# ML estimates for possibly hypothetical materials

With ML-r2SCAN+rVV10, we obtain for a film of SrF₂ (110) (Fm3̄m) on Ca₃SnO (110) (Pm3̄m) (remark: this method failed a lab check) an ideal work of separation (W_sep) of 0.9 J m-2.

Calculations on P63mc BeO(11-20) on P63/mmc Ti2AlC(0001) with ML-r2SCAN+rVV10 (remark: this method failed a lab check) yield an ideal work of separation (W_sep) of 2.2 J m-2.

Calculations on a film of TiO₂ (100) (P4₂/mnm) on MgRh₂O₄ (100) (Fd3̄m) with ML-r2SCAN+rVV10 (remark: this method failed a lab check) yield an ideal work of separation (W_sep) of 2.3 J m-2.

With ML-r2SCAN+rVV10, we obtain for I4/mmm Sr4As2O(001) on I4/mcm CsN3(110) (remark: this method failed a lab check) an ideal work of separation (W_sep) of 0.4 J m-2.